At the ML-r2SCAN+rVV10 with HSE06 band edges level, CuAu(101) on LiAlO2(100) (γ-LiAlO2 structure) shows a Schottky barrier Φn of 2.82 eV.